Neural-network predictions for known or invented materials (not simulated directly).

With ML-r²SCAN, we obtain for SrAl2P2 (space group P-1, No. 2) (at 300 K) a κ_lat without phonon-isotope scattering of 6.7 W/(m K).
Calculations on Sm3SiAg3S8 (space group P2/m, No. 10) with ML-r²SCAN yield a directionally averaged lattice thermal conductivity κl at 300 K for a monoisotopic composition (Peierls–Boltzmann equation, r2SCAN) of 0.69 W/(m K).
With ML-r²SCAN, we obtain for Ga2GeO5 (space group Cmcm) (at 300 K) a κ_lat without phonon-isotope scattering of 4.1 W/(m K).
Calculations on SrVFeO6 (space group P-4m2, No. 115) (at 300 K) with ML-r2SCAN+U yield a κ_lat without phonon-isotope scattering of 2.73 W/(m K).
Calculations on Pb4Sn2VSbO13 (space group P21, No. 4) (temperature: 300) with ML-r²SCAN yield a directionally averaged lattice thermal conductivity κl at 300 K for a monoisotopic composition (Peierls–Boltzmann equation, r2SCAN) of 0.99 W/(m K).
Calculations on VGe3AuS6O4 (space group P2/m, No. 10) with ML-r²SCAN yield a directionally averaged lattice thermal conductivity κl at 300 K for a monoisotopic composition (Peierls–Boltzmann equation, r2SCAN) of 5.0 W/(m K).
Calculations on AgVB2O6 (space group Cmc21, No. 36) (at 300 K) with ML-r²SCAN yield a κ_lat without phonon-isotope scattering of 1.99 W/(m K).
Calculations on Mg3Zn4Hg2Se6O3 (space group Cmc21) with ML-r²SCAN yield a directionally averaged lattice thermal conductivity κl at 300 K for a monoisotopic composition (Peierls–Boltzmann equation, r2SCAN) of 1.56 W/(m K).
Calculations on Be3Te2Se (space group Cc, No. 9) (at 300 K) with ML-r2SCAN+rVV10 yield a κ_lat without phonon-isotope scattering of 52 W/(m K).
With ML-r2SCAN+rVV10, we obtain for Sr8Sb2AsI2Br5 (space group I-42m) (temperature: 300) a directionally averaged lattice thermal conductivity κl at 300 K for a monoisotopic composition (Peierls–Boltzmann equation, r2SCAN) of 0.80 W/(m K).
Calculations on MoO(AsO4) (space group Cc, No. 9) (at 300 K) with ML-r2SCAN+U yield a κ_lat without phonon-isotope scattering of 5.3 W/(m K).
With ML-r²SCAN, we obtain for LaAl3O6 (space group C2/m, No. 12) (temperature: 300) a directionally averaged lattice thermal conductivity κl at 300 K for a monoisotopic composition (Peierls–Boltzmann equation, r2SCAN) of 12.6 W/(m K).